Estimated by a model fitted to DFT

Formula  Method  Remark  Work of separation [J/m²]
copper(110)/molybdenum digermanide (101) junction  surrogate r²SCAN+rVV10  -  3.1
Fm-3m Co2FeGa(111) on Fm-3m ThO2(111)  surrogate r²SCAN+rVV10  this method failed a lab check: work of separation  2.1
barium selenide (100)/Sr$_{2}$Sn(100) junction  surrogate r²SCAN+rVV10  -  0.6
Hf$_{5}$Si$_{3}$(0001)/tungsten mononitride (0001) junction  surrogate r²SCAN+rVV10  -  5.7
copper germanide (001)/thorium(100) junction  surrogate r²SCAN+rVV10  -  2.9
Pm-3m ZrIr3(100) on Fm-3m ScSe(100)  surrogate r²SCAN+rVV10  -  3.2
gold(100)/zinc tin phosphide (100) junction  surrogate r²SCAN+rVV10  this method failed a lab check: work of separation  1.5
CoPt(100)/zinc-blende boron nitride (110) junction  surrogate r²SCAN+rVV10  this method failed a lab check: work of separation  2.8
platinum(100)/thorium oxytelluride (001) junction  surrogate r²SCAN+rVV10  this method failed a lab check: work of separation  1.7
yttrium dihydride (110)/Nb$_{3}$Pt(110) junction  surrogate r²SCAN+rVV10  -  2.7
Ti$_{3}$O(0001)/barium hexafluorostannate (11$\bar{2}$0) junction  surrogate r²SCAN+rVV10  this method failed a lab check: work of separation  3.7
ScPt(110)/silicon(111) junction  surrogate r²SCAN+rVV10  this method failed a lab check: work of separation  3.1
Zr(0001) on NbC(110) (rock salt structure)  surrogate r²SCAN+rVV10  this method has passed no lab check, and failed one on pairs that react  5
Ti$_{3}$O(10$\bar{1}$1)/barium peroxide (110) junction  surrogate r²SCAN+rVV10  this method failed a lab check: work of separation  6
CoPt(101)/strontium metaantimonate (11$\bar{2}$0) junction  surrogate r²SCAN+rVV10  this method failed a lab check: work of separation  1.7
Im-3m Li(100) on P213 PtAl(111)  surrogate r²SCAN+rVV10  -  2.8
Cmcm ZrSi(010) on Pm-3m SmRh(110)  surrogate r²SCAN+rVV10  -  2.9
copper(100)/InGaAs$_{2}$(001) [zincblende (100)] junction  surrogate r²SCAN+rVV10  this method failed a lab check: work of separation  1.8
niobium phosphide (001)/nickel monosilicide (011) junction  surrogate r²SCAN+rVV10  -  4
vanadium phosphide (10$\bar{1}$0)/IGZO(11$\bar{2}$0) junction  surrogate r²SCAN+rVV10  this method failed a lab check: work of separation  1.3
Hf$_{5}$Al$_{3}$N(10$\bar{1}$0)/tungsten disulfide (0001) junction  surrogate r²SCAN+rVV10  this method failed a lab check: work of separation  0.7
Pa-3 PdAs2(110) on Fm-3m MgO(100)  surrogate r²SCAN+rVV10  this method failed a lab check: work of separation  0.4
tantalum carbide (100)/silver gallium sulfide (110) junction  surrogate r²SCAN+rVV10  this method failed a lab check: work of separation  1
V$_{3}$Sb(111)/cesium hexachloroplatinate (111) junction  surrogate r²SCAN+rVV10  this method failed a lab check: work of separation  1.6